Estimates for ideal, clean interfaces

crystal & theory & remark & work of separation [J/m²] \\
\hline
I4/mmm OsAl2(001) on C2/m MnPS3(001) & surrogate r2SCAN+rVV10 & - & 0.95 \\
Rb$_{2}$PtS$_{2}$(011) (Immm)/HfS$_{2}$(0001) (P$\bar{3}$m1) junction & surrogate r2SCAN+rVV10 & - & 0.44 \\
TaC(100) (Fm$\bar{3}$m)/Bi$_{2}$TeO$_{5}$(100) (Aem2) junction & surrogate r2SCAN+rVV10 & this method failed a lab check: work of separation & 1.09 \\
Zr$_{3}$Te(110) (I$\bar{4}$)/B$_{13}$C$_{2}$(01$\bar{1}$2) (R$\bar{3}$m) junction & surrogate r2SCAN+rVV10 & - & 5.11 \\
Fd-3m C(100) on Fm-3m Cs2PtCl6(100) & surrogate r2SCAN+rVV10 & - & 0.21 \\
P-3m1 CaMg2Bi2(0001) on F-43m AlAs(111)A & surrogate r2SCAN+rVV10 & - & 1.05 \\
Pnnm CuSe2(010) on Cmcm TiSi2(010) & surrogate r2SCAN+rVV10 & - & 1.77 \\
ThGe(100) (Fm$\bar{3}$m)/RuB$_{2}$(001) (Pmmn) junction & surrogate r2SCAN+rVV10 & - & 2.91 \\
CdAs$_{2}$(100) (I4$_{1}$22)/Ag$_{3}$PSe$_{4}$(010) (Pmn2$_{1}$) junction & surrogate r2SCAN+rVV10 & - & 0.58 \\
BeO$_{2}$H$_{2}$(001) (P2$_{1}$2$_{1}$2$_{1}$)/ZnO$_{2}$H$_{2}$(101) (P2$_{1}$2$_{1}$2$_{1}$) junction & surrogate r2SCAN+rVV10 & - & 0.88 \\
Pd$_{3}$Sn(111) (Pm$\bar{3}$m)/RuSi(100) (P2$_{1}$3) junction & surrogate r2SCAN+rVV10 & this method failed a lab check: work of separation & 3.08 \\
HfH$_{2}$(101) (I4/mmm)/Cr$_{3}$C(010) (Pnma) junction & surrogate r2SCAN+rVV10 & - & 3.95 \\